ML estimates for known or invented materials

With ML-r2SCAN meta-GGA, we obtain for AlCa2In [Amm2] a compression modulus of 36.8 GPa.
Calculations on YMn2Ga4 [I4/mmm] with ML-r2SCAN meta-GGA yield a ΔH_f of -0.41 eV/atom.
With ML-r²SCAN+rVV10, we obtain for a (310)-oriented surface of BCo3In [Pm-3m] a workfunction of 4.54 eV.
With ML-r²SCAN+rVV10, we obtain for AsO20V7 [P1] a compression modulus of 53 GPa.
With ML-r2SCAN meta-GGA, we obtain for FeLa4 [Fdd2] a plasma frequency ω_p of 1.82 eV.
With ML-r2SCAN meta-GGA, we obtain for a (0001)-oriented surface of Nb3O6Tc [R-3] a surface energy σ of 1.00 J m-2.
With ML-r²SCAN+rVV10, we obtain for Be(0001) in contact with KCl(001) (remark: this method failed a lab check) a work of interfacial separation per unit area of 0.22 J m-2.
Calculations on BaCs12I14 [R-3] with ML-r2SCAN meta-GGA yield a compression modulus of 9.7 GPa.
Calculations on Fm-3m MgO(100) on Fm-3m K2Pt(110) with ML-r²SCAN+rVV10 with HSE06 band edges yield a band offset VBM(MgO) − VBM(K2Pt) of -2.00 eV.
Calculations on the V(110)/1L-MoS2 junction with ML-r²SCAN+rVV10 with HSE06 band edges (remark: this method failed a lab check) yield an n-type Schottky barrier height of 0.90 eV.
With ML-r²SCAN+D3, we obtain for a-Ga4Ge16Sb22Te58 (at.%) (remark: a learned potential made the glass) a predicted electronic gap not counting tail states of 0.99 eV.
Calculations on a NiGa/Si(110) Schottky junction with ML-r²SCAN with HSE06 band edges (remark: this method failed a lab check) yield an n-type Schottky barrier height of 0.53 eV.
Calculations on amorphous Y65Ti22Zr13 oxide with ML-r²SCAN+rVV10 (remark: a learned potential made the glass) yield a Young's modulus E of 120 GPa.
Calculations on SnGeSi2 [I-42d] (at 300 K) with ML-r2SCAN meta-GGA yield a lattice thermal conductivity κ_l in the absence of isotopic disorder of 70 W m-1 K-1.
With ML-r2SCAN meta-GGA, we obtain for B3Ir [P-6m2] a plasma frequency ω_p of 6.81 eV.
With ML-r²SCAN+rVV10 with HSE06 band edges, we obtain for a Rb2P3(111) (Fmmm)/ZrO2(110) (Pca21) stack a band offset VBM(Rb2P3) − VBM(ZrO2) of 3.22 eV.